Surrogate-model predictions

With ML-predicted r2SCAN, we obtain for Nb on interstitial sites with charge +3 in tetragonal ZrO2 a migration barrier of 2.35 eV.

With ML-estimated r2SCAN, we obtain for Ti substituting Si and migrating via a Si vacancy [-2] in SiC [P63mc] (4H) a migration barrier of 3.94 eV.

With ML-predicted r2SCAN, we obtain for the +2 state of Cu on interstitial sites in Al2O3 [C2/m] (θ-phase) a hopping barrier for long-range diffusion of 0.32 eV.

Calculations on Cl_i in charge state -1 in germanium with ML-predicted HSE06 yield a kinetic barrier to long-range diffusion of 1.3 eV.

With ML-HSE06, we obtain for Ta atom at an interstitial site carrying total charge +5 in WS2 (bulk 2H) a migration energy of 1.68 eV.

With ML-predicted HSE06, we obtain for interstitially diffusing B with charge +1 in quartz-type GeO2 a hopping barrier for long-range diffusion of 1.61 eV.

With ML-HSE06, we obtain for iodine hopping via vacancies in ZnO [P63mc] (wurtzite, on O's site, paired with a vacancy of O, charge +1) a long-range migration barrier of 2.84 eV.

Calculations on lanthanum migration by the vacancy mechanism in MgO [Fm-3m] (rock-salt, on Mg's site, paired with a vacancy of Mg, charge -1) with estimated r2SCAN yield a rate-limiting migration barrier of 2.93 eV.